Estimates, from a fitted model

Each compound, then its ML-estimated fundamental gap [electronvolts]
ZnScNaS3 is 2.6
Ti0.75Sn0.25O2 is 3.2
YS2BiO is 1.0
Ga2LiRbTe4 is 1.6
Ba0.75Sr0.25NiS2 is 0.63
Bi2TeCl2O11 is 3.9
Dy2Al0.2FeCo0.8O6 is 1.8
YBrO is 5.8
Al0.7Ga0.3S is 2.9
KY0.4Sc0.6Te2O6 is 3.9
CsHgBiTe3 is 0.78
Ru0.4Ir0.6Se2 is 0.62
K2Ag2GeSSe3 is 2.2
Bi3AlSn2S8 [C2/m] is 1.1
Pb3MgTa2O9 is 3.7
SnV1.92As0.08O7 is 2.7
SrMg2Te3 is 3.0
ZnGe0.7Sn0.3As2 is 0.9
Rb0.98Na0.02CdCO3F is 5.1
K2SrY2Ga2O8 is 4.8
TlCuAgS3 is 1.0
Y0.7Yb0.3O1.4H0.2 is 2.8
CoSnSe3 is 0.9
Na2PtSe2 is 1.3